Surrogate-model predictions

compound & space group & system & functional & remark & result \\
\hline
2H-WSe2 & - & Cl_Se substitution paired with Sn in place of one W atom & ML-HSE06 & - & binding energy (positive if they attract) (between neutral defects) 1.79 eV \\
β-Ga2O3 & - & W_Ga-Ga_i pair & ML-estimated HSE06 & - & binding energy for W_Ga(0) + Ga_i(+1) + e⁻ → W_Ga–Ga_i(0) 1.05 eV \\
In2O3 & - & Fe in interstitial configuration in the 0 charge state, bixbyite & ML-r2SCAN & - & activation energy for migration 0.68 eV \\
baddeleyite-type HfO2 & - & nearest-neighbour configuration of the B-on-Hf substitution and B occupying one Hf site & ML-estimated HSE06 & shallow levels aren't counted & transition level above valence band (-2/-4) 5.19 eV \\
4H-SiC & - & Al_C-N_C pair & ML-predicted HSE06 & - & binding energy (positive if they attract) (Fermi level at the conduction band's bottom) 0.74 eV \\
θ-Al2O3 & - & Cu atom at an interstitial site [+2] & ML-predicted HSE06 & - & energy barrier for diffusion (excluding formation) 0.35 eV \\
TaN & - & As_Ta-V_Ta pair, WC-type & surrogate r2SCAN & - & activation energy for migration 3.07 eV \\
orthorhombic Si2N2O & - & complex of substitutional molybdenum on the silicon sublattice and silicon substituting for nitrogen & estimated HSE06 & shallow levels aren't counted & ε(0/-1) − E_V 3.63 eV \\
zinc-blende ZnSe & F-43m & As atom occupying a Se site paired with substitutional Hf on the Zn sublattice & surrogate HSE06 & - & complex binding energy for total charge 0 0.76 eV \\
rhombohedral perovskite LaAlO3 & - & Si in place of one Al atom paired with a C interstitial & ML-predicted HSE06 & - & binding energy for E_F pinned at the valence band's top -0.39 eV \\
ZnS & - & +1 state of the interstitial Li atom, zinc-blende & surrogate r2SCAN & - & rate-limiting migration barrier 0.58 eV \\
monoclinic ZrO2 & P21/c & La on the Zr site paired with a Na_i interstitial & ML-predicted HSE06 & - & binding energy, neutral complex from neutral partners 4.73 eV \\